formula  space group  case  functional  remark  result
tetragonal GeO₂(100) on tetragonal CuInSe₂(101)  -  -  ML-r2SCAN+rVV10 with HSE06 band edges  -  valence band lineup (GeO₂ measured from CuInSe₂) -3.21 eV
amorphous Sb52Sn9Se39  -  -  ML-r2SCAN with HSE06's shift  a learned potential made the glass; this method failed a lab check  predicted Tauc optical gap 0.44 eV
Ti₅Mn₂Al₅  Fmm2  (010) facet  ML-DFT (r2SCAN)  -  work function Φ 4.33 eV
BeLa₅Y₆  C2/m  -  ML-DFT (r2SCAN)  -  plasma frequency ωp 2.11 eV
VFeH2C  I-4m2  (116) surface  ML-DFT (r2SCAN)  -  specific surface energy 1.29 J/m^2
NpSc₁₅Al₃Te₁₄  R3̄m  -  ML-r2SCAN+rVV10  -  predicted band-gap energy 0.00 eV
Hg(NO3)2  P-3  -  ML-DFT (r2SCAN)  -  bulk modulus B 25.9 GPa
K₃VO₃S  P2₁/m  interstitial hydrogen atom  ML-r2SCAN with HSE06 band edges  further charges may be stable  trap level Et − Ev (0/−) 3.64 eV
Sr₅Mg₃IBr₁₅  P1̄  (100) facet  ML-DFT (r2SCAN)  -  VBM depth below vacuum 6.98 eV
Ca₂Hf₃Pt₄  Pnnm  -  ML-DFT (r2SCAN)  -  heat of formation -1.02 eV/atom
CaCu  P63/mmc  (0001) surface  ML-RPBE  -  RPBE adsorption energy of C 3.31 eV
amorphous Ta₂O₅-Al₂O₃ (molar ratio 96:4)  -  -  ML-r2SCAN+rVV10  a learned potential made the glass  modulus of elasticity 91 GPa
Ca₂La₂AlBO₈  Pnma  -  ML-DFT (r2SCAN)  -  G 73 GPa
Ag₄Cu₄Y₈OSe₁₅  P1  (11̄1) facet  ML-DFT (r2SCAN)  -  specific surface energy 0.51 J/m^2
Pt₃AlGeSb  P2₁/c  (101̄) facet  ML-DFT (r2SCAN)  -  work function Φ 4.67 eV
CaRh₆SbAs₃  P6̄m2  -  ML-DFT (r2SCAN)  -  plasma frequency ωp 3.04 eV